Properties predicted by machine learning for materials that may not exist.

[ML-r2SCAN] (Al2O3)0.538(Y2O3)0.349(TiO2)0.113 glass (remark: a learned potential made the glass): formation energy = -3.38 eV/atom
[ML-r2SCAN] (SiO2)0.52(MgO)0.48 glass (remark: a learned potential made the glass): formation energy = -2.92 eV/atom
[ML-r2SCAN+D3] Te42Se58 glass (at.%) (remark: a learned potential made the glass): formation energy = 0.09 eV/atom
[ML-r2SCAN+D3] amorphous Ge30Si13S57 (remark: a learned potential made the glass): formation energy = -0.36 eV/atom
[ML-r2SCAN+D3] Ga6As29Te65 glass (at.%) (remark: a learned potential made the glass): formation energy = 0.06 eV/atom
[ML-r2SCAN] Si0.46Y0.34Ti0.11Al0.09O1.3N0.32 glass (remark: a learned potential made the glass): formation energy = -2.87 eV/atom
[ML-r2SCAN] Si0.37Sc0.31Sr0.22Ti0.1O0.92N0.47 glass (remark: a learned potential made the glass): formation energy = -2.61 eV/atom
[ML-r2SCAN+D3] As8Se92 glass (at.%) (remark: a learned potential made the glass): formation energy = 0.07 eV/atom
[ML-r2SCAN+D3] amorphous Sb23Si11Se66 (remark: a learned potential made the glass): formation energy = -0.24 eV/atom
[ML-r2SCAN+D3] As14S86 glass (at.%) (remark: a learned potential made the glass): formation energy = 0.02 eV/atom
[ML-r2SCAN+D3] Ge16Si6As78 glass (at.%) (remark: a learned potential made the glass): formation energy = -0.05 eV/atom
[ML-r2SCAN+D3] Ge52Se48 glass (at.%) (remark: a learned potential made the glass): formation energy = -0.11 eV/atom
[ML-r2SCAN+D3] Ge22Sb5Te63Se10 glass (at.%) (remark: a learned potential made the glass): formation energy = 0.03 eV/atom
[ML-r2SCAN] Al0.55Si0.23Sc0.22O1.15N0.31 glass (remark: a learned potential made the glass): formation energy = -2.76 eV/atom
[ML-r2SCAN] amorphous Mg57Ga43 oxide (remark: a learned potential made the glass): formation energy = -2.51 eV/atom
[ML-r2SCAN+D3] Ge23Si18As22Se37 glass (at.%) (remark: a learned potential made the glass): formation energy = -0.10 eV/atom
[ML-r2SCAN+D3] Ge16Sb17S67 glass (at.%) (remark: a learned potential made the glass): formation energy = -0.22 eV/atom
[ML-r2SCAN] (SiO2)0.75(Al2O3)0.212(Y2O3)0.037 glass (remark: a learned potential made the glass): formation energy = -3.02 eV/atom
[ML-r2SCAN] (Al2O3)0.258(MgO)0.415(SiO2)0.327 glass (remark: a learned potential made the glass): formation energy = -3.00 eV/atom
[ML-r2SCAN] amorphous Ge93Ta7 oxide (remark: a learned potential made the glass): formation energy = -2.18 eV/atom
[ML-r2SCAN] amorphous As64Mg36 oxide (remark: a learned potential made the glass): formation energy = -2.25 eV/atom
[ML-r2SCAN+D3] Si8Sb6Te86 glass (at.%) (remark: a learned potential made the glass): formation energy = 0.08 eV/atom
[ML-r2SCAN] Si0.85Sc0.15O1.33N0.4 glass (remark: a learned potential made the glass): formation energy = -2.51 eV/atom
[ML-r2SCAN] (La2O3)0.388(SiO2)0.507(Sc2O3)0.104 glass (remark: a learned potential made the glass): formation energy = -3.47 eV/atom